Estimated by a model fitted to DFT

Task: estimate the surrogate HSE06 result for the -1 state of Au atom at an interstitial site in tetragonal ZrO2.
Answer: long-range migration barrier 1.35 eV

Q: What does surrogate r2SCAN give for interstitially diffusing Ni in charge state +2 in 4H-SiC?
A: The rate-limiting migration barrier is 2.32 eV.

Task: estimate the ML-r2SCAN result for As on interstitial sites in charge state +1 in AlN (P63mc) (wurtzite).
Answer: migration barrier 1.23 eV

Task: estimate the ML-predicted HSE06 result for interstitial Ar atoms carrying total charge 0 in HfSiO4 (zircon-type).
Answer: migration barrier 0.14 eV

Q: What does surrogate HSE06 give for diffusing Sb interstitials carrying total charge -1 in orthorhombic YF3?
A: The migration enthalpy is 0.6 eV.

Q: What does estimated r2SCAN give for the +1 state of Cl_int in Y2O3 (bixbyite)?
A: The migration energy is 1.58 eV.

Q: What does estimated r2SCAN give for Hf on Zn moving with a neighbouring V_Zn in the 0 charge state in ZnSe (zinc-blende)?
A: The migration barrier is 1.6 eV.

Q: What does estimated r2SCAN give for As on the O site paired with a O vacancy in charge state -1 in Y3Al5O12 (garnet)?
A: The activation energy for migration is 3.61 eV.

Q: What does ML-HSE06 give for Re migration by the vacancy mechanism in CaF2 (Fm-3m) (fluorite-type, on Ca's site, paired with a vacancy of Ca, charge +1)?
A: The diffusion barrier is 3.13 eV.

Q: What does surrogate r2SCAN give for O substituting Si and migrating via a Si vacancy in TiSi2 (Fddd) (C54)?
A: The activation energy for migration is 1.2 eV.

Task: estimate the ML-estimated r2SCAN result for the +1 state of Se_Te + V_Te complex in ZnTe (zinc-blende).
Answer: hopping barrier for long-range diffusion 1.75 eV

Q: What does ML-r2SCAN give for P migration by the vacancy mechanism in ZnO (P63mc) (wurtzite, on O's site, paired with a vacancy of O, charge +1)?
A: The migration enthalpy is 1.78 eV.